Values estimated by a neural network for possibly hypothetical materials (not calculations).

ML-HSE06 + spin-orbit coupling predicts that the GaAsSb (Sb fraction 0.8125)–HgMgSe (Hg fraction 0.0625) heterointerface, coherently strained to (001)-oriented InP (remark: this method failed a lab check) has a conduction-band edge of Hg₀.₀₆₂₅Mg₀.₉₃₇₅Se above that of GaAs₀.₁₈₇₅Sb₀.₈₁₂₅ of 0.05 eV. ML-HSE06 + spin-orbit coupling predicts that In0.1875Ga0.8125As/Al0.4375Ga0.5625As on InP(110) (remark: this method failed a lab check) has a conduction-band edge of Al₀.₄₃₇₅Ga₀.₅₆₂₅As above that of In₀.₁₈₇₅Ga₀.₈₁₂₅As of 0.48 eV. ML-HSE06 + spin-orbit coupling gives the GaAsP (P fraction 0.4375)–AlAs heterointerface, coherently strained to (110)-oriented GaAs (remark: this method failed a lab check) a conduction-band edge of AlAs above that of GaAs₀.₅₆₂₅P₀.₄₃₇₅ of -0.07 eV. ML-HSE06 + spin-orbit coupling gives In0.1875Ga0.8125As0.4375P0.5625/GaAs0.8125Sb0.1875 on GaSb(001) (remark: this method failed a lab check) a conduction-band edge of GaAs₀.₈₁₂₅Sb₀.₁₈₇₅ above that of In₀.₁₈₇₅Ga₀.₈₁₂₅As₀.₄₃₇₅P₀.₅₆₂₅ of -0.10 eV.